Estimates for ideal, clean interfaces

- P63/mmc Cd(0001) on C2 BaTi2O5(001): ML-predicted r2SCAN+rVV10 (remark: this method failed a lab check: work of separation) work of separation 0.4 J/m²